Neural-network predictions (not first-principles results).

| Crystal | Symmetry | System | Functional | Formation energy E_f [eV] |
|---|---|---|---|---|
| AuGa3O6 | Pmc21, orthorhombic | neutral Va_Ga, gallium chemical potential at its upper limit | ML-r2SCAN meta-GGA | 8.29 |
| La2RuAuN | P4/mmm, tetragonal | neutral Va_Au, gold chemical potential at its upper limit | ML-r2SCAN meta-GGA | 1.51 |
| Al2CmN3 | Cmc21, orthorhombic | neutral Va_N, nitrogen chemical potential at its upper limit | ML-r2SCAN meta-GGA | 4.36 |
| Sr3ScGa4 | P4/mmm, tetragonal | neutral Va_Sr, strontium chemical potential at its upper limit | ML-r2SCAN meta-GGA | 1.74 |
| La4Ga3FePd4 | P-62m, hexagonal | neutral Va_Ga, gallium chemical potential at its upper limit | ML-r2SCAN meta-GGA | 1.64 |
| SrCuSb2O5 | P1, triclinic | neutral Va_O, oxygen chemical potential at its upper limit | ML-r2SCAN meta-GGA | 2.59 |
| K2CrSeO2 | P-1, triclinic | neutral Va_K, potassium chemical potential at its upper limit | ML-r2SCAN meta-GGA | 2.75 |
| InNbSn2 | Cmcm, orthorhombic | neutral Va_In, indium chemical potential at its upper limit | ML-r2SCAN meta-GGA | 0.93 |
| Ca2TaN3 | C2/c, monoclinic | neutral Va_Ca, calcium chemical potential at its upper limit | ML-r2SCAN meta-GGA | 5.94 |
| B3AsSe2 | R3m | neutral As vacancy, As-rich | ML-r2SCAN meta-GGA | 4.21 |
| Pd6Zn5Al | Immm | neutral Pd vacancy, Pd-rich | ML-r2SCAN meta-GGA | 1.67 |
| CaMgBiH | P-3m1 | neutral H vacancy, H-rich | ML-r2SCAN+rVV10 | 1.20 |